Q: What does ML-PBEsol+U give for Sn₃GeO₆ [R3, no. 146] (remark: without LO-TO splitting)?
A: The highest optical phonon frequency at Γ is 694 cm-1.

Q: What does ML-r2SCAN+U give for MgCoF₆ [R3̄, no. 148] (remark: without LO-TO splitting)?
A: The highest optical phonon frequency at Γ is 635 cm-1.

Task: estimate the ML-r²SCAN result for Pd₈AlSe₂ [C2/m, no. 12] (remark: without LO-TO splitting).
Answer: highest optical phonon frequency at Γ 270 cm-1

Task: estimate the ML-r²SCAN result for Nd₃Sm₃UO₁₂ [C2/c, no. 15] (remark: without LO-TO splitting).
Answer: highest optical phonon frequency at Γ 684 cm-1

Q: What does ML-r2SCAN+rVV10 give for TlAlTe2 [I4/mcm] (remark: without LO-TO splitting)?
A: The highest optical phonon frequency at Γ is 352 cm-1.

Q: What does ML-r²SCAN give for ZnH(OH) [Cmc2₁, no. 36] (remark: without LO-TO splitting)?
A: The highest optical phonon frequency at Γ is 3775 cm-1.

Task: estimate the ML-r²SCAN result for Cs₂NaP₃O₆S₃ [P2₁3, no. 198] (remark: without LO-TO splitting).
Answer: highest optical phonon frequency at Γ 1186 cm-1

Q: What does ML-HSE06+D3 give for KAlTe₂ [I4̄2d, no. 122] (remark: without LO-TO splitting)?
A: The highest optical phonon frequency at Γ is 348 cm-1.

Q: What does ML-r²SCAN give for Mg₂CrO₄ [Fddd, no. 70] (remark: without LO-TO splitting)?
A: The highest optical phonon frequency at Γ is 812 cm-1.

Task: estimate the ML-HSE result for dysprosium niobate [Fdd2, no. 43] (remark: without LO-TO splitting).
Answer: highest optical phonon frequency at Γ 847 cm-1

Q: What does ML-r2SCAN+rVV10 give for Sr₆Ca₃Sb₉P [C2/c, no. 15] (remark: without LO-TO splitting)?
A: The highest optical phonon frequency at Γ is 257 cm-1.

Task: estimate the ML-r2SCAN+rVV10 result for AuFeO₃ [P1̄, no. 2] (remark: without LO-TO splitting).
Answer: highest optical phonon frequency at Γ 689 cm-1

Q: What does ML-r2SCAN+U give for CaMn₂(As₂O₇)₂ [P2₁/c, no. 14] (remark: without LO-TO splitting)?
A: The highest optical phonon frequency at Γ is 966 cm-1.

Task: estimate the ML-r2SCAN+U result for Cr2TePO7 [P21/c] (remark: without LO-TO splitting).
Answer: highest optical phonon frequency at Γ 1045 cm-1

Task: estimate the ML-r²SCAN result for Y3BiO6 [Ia-3] (remark: without LO-TO splitting).
Answer: highest optical phonon frequency at Γ 559 cm-1

Q: What does ML-r²SCAN give for KCu2H3P2O8F2 [C2/m] (remark: without LO-TO splitting)?
A: The highest optical phonon frequency at Γ is 3565 cm-1.

Q: What does ML-r2SCAN+rVV10 give for MgGaAlF₆ [P312, no. 149] (remark: without LO-TO splitting)?
A: The highest optical phonon frequency at Γ is 591 cm-1.

Q: What does ML-HSE give for Ga₂GeTe [I4̄2d, no. 122] (remark: without LO-TO splitting)?
A: The highest optical phonon frequency at Γ is 290 cm-1.

Task: estimate the ML-r2SCAN+rVV10 result for BaAu₂GeS₄ [I222, no. 23] (remark: without LO-TO splitting).
Answer: highest optical phonon frequency at Γ 372 cm-1

Q: What does ML-r2SCANh give for LaBiS3 [P21/m] (remark: without LO-TO splitting)?
A: The highest optical phonon frequency at Γ is 307 cm-1.

Task: estimate the ML-r2SCAN+rVV10 result for CuTi(NH₃)₂(OH)₆ [P1̄, no. 2] (remark: without LO-TO splitting).
Answer: highest optical phonon frequency at Γ 3641 cm-1

Task: estimate the ML-r2SCAN+rVV10 result for Ba₃La₃YSe₈ [R3̄m, no. 166] (remark: without LO-TO splitting).
Answer: highest optical phonon frequency at Γ 181 cm-1

Task: estimate the ML-r2SCAN+rVV10 result for magnesium azide [P2₁/c, no. 14] (remark: without LO-TO splitting).
Answer: highest optical phonon frequency at Γ 2377 cm-1

Task: estimate the ML-r2SCAN+U result for Cu₃Ta₇O₁₉ [P6₃, no. 173] (remark: without LO-TO splitting).
Answer: highest optical phonon frequency at Γ 952 cm-1